La3Rh4Sn2 in C2/m, #12 / ML-DFT-r2SCAN / resistivity times mean free path 21.8 ×10⁻¹⁶ Ω m²